ML-DFT (r2SCAN) gives cerium rhodium arsenide (CeRh2As) [Pnma, no. 62] a B0 of 140 GPa.